According to ML-r2SCAN+U, strontium zinc oxide (Sr4ZnO5) [C2/m] (calculated at 300 K) has an isotopically pure lattice thermal conductivity of 1.78 W/m-K.

According to ML-r2SCAN+rVV10, Ca2GeP2 [P-1] (calculated at 300 K) has an isotopically pure lattice thermal conductivity of 4.3 W/m-K.